Neural-network predictions for materials that may not exist (not calculations).

Task: estimate the ML-r²SCAN result for a neutral oxygen vacancy defect (Vac$_{\mathrm{O}}$) in WAs$_2$O$_7$ (P1) (O-rich growth conditions).
Answer: E$_f$ 1.35 eV

Q: What does ML-r2SCAN+rVV10 give for a neutral silver vacancy defect (Vac$_{\mathrm{Ag}}$) in MgInAgHgS$_4$ (R$\bar{3}$) (Ag-rich growth conditions)?
A: The E$_f$ is 1.22 eV.